# A fitted model's guesses for materials that may not exist

Calculations on rhombohedral B(10-11) covered by tetragonal Ta3B2(111), fit 3 with ML-r²SCAN+rVV10 with HSE06 band edges (remark: this method failed a lab check) yield an electron barrier of 1.32 eV. Calculations on NaCl-type NaI(100) covered by tetragonal TiGa3(001) with ML-r²SCAN+rVV10 with HSE06 band edges (remark: this method failed a lab check) yield an electron barrier of 1.54 eV. With ML-r²SCAN+rVV10 with HSE06 band edges, we obtain for monoclinic Ba3As14(010) covered by full-Heusler Co2FeSi(110) (remark: this method failed a lab check) an electron barrier of 0.90 eV. Calculations on Fm-3m Rh(111) on Fddd InOF(100) with ML-r²SCAN+rVV10 with HSE06 band edges (remark: this method failed a lab check) yield an electron barrier of 0.26 eV.